Calculated results with some random noise added

| Formula | Symmetry | System | Theory | Remark | Result |
|---|---|---|---|---|---|
| HfZrO4 | Pc | Y_Zr-V_O pair, an ordered alloy | approximate HSE06 | - | thermodynamic -1/-3 level above the valence band 5.19 eV |
| monoclinic HfO2 | - | Al_Hf substitutional defect and an interstitial H atom side by side | approximate HSE06 | - | transition level above valence band (0/-2) 4.51 eV |
| alpha-Al2O3 | R-3c | C_O-Mg_Al pair | approximate HSE06 | C_O–Mg_Al(+5) may not be converged; the host may rearrange around C_O–Mg_Al(+3) | transition level above valence band (+5/+3) 1.71 eV |
| 4H-SiC | P63mc | O_i defect in the first coordination shell of the P-on-C substitution | approximate HSE06 | P_C–O_i(+1) is lower with its parts further apart | +1/-1 level relative to the VBM 1.92 eV |